# ML estimates (not first-principles results)

K5Ba3Hg2Te9 (space group Amm2) | ML-r²SCAN | elastic constant (C33): 39 GPa
GaNiPt2 (space group P4/mmm, #123) | ML-r²SCAN | elastic constant (C33): 312 GPa